Estimates, from a fitted model

Columns: ML-estimated transverse velocity [mm/μs]; ML-estimated volume per atom [Å³]; ML-estimated thermal conductivity [W/(m K)]; ML-estimated linear thermal expansion coefficient [ppm/K]; ML-estimated polycrystalline bulk modulus [GPa]
Fe5Ga: 2.96 12.15 29.8 12.3 145
PdSb0.1576B1.8124: 3.13 10.50 22.5 8.7 198
Sr3Cr2(SiS4)3: 2.69 22.3 1.19 11.9 46.5
Al12Sn: 3.11 17.57 85 19.8 74
SrLi2CuI2O8: 2.35 13.74 1.42 19.0 51
monoclinic Ba2SiTe2S2 (P2_1/m, no. 11): 1.79 31.2 0.88 16.8 31.6
RbZnP: 2.64 26.5 4.00 20.2 38.5
CaHg(SiO3)2: 3.07 12.19 2.93 9.8 104
Ba0.92Ni4Sb10.2Sn1.8: 2.39 23.6 10.9 13.3 77
Ni4Sb9.31Sn2.69: 2.31 22.7 18.1 13.2 81
Ge0.99Bi0.01Te: 1.88 27.3 1.84 14.8 36.5
Si0.85Ge0.15B0.015C1.017: 7.1 10.58 100 2.7 212
NaSr3Ni4As5: 2.27 20.6 10.9 19.3 55